Estimated by a model fitted to DFT

P4/nmm TaMoN(001) on P4/nmm LiOH(001); ML-r2SCAN+rVV10 (remark: this method failed a lab check: work of separation); interfacial work of separation 0.6 J/m²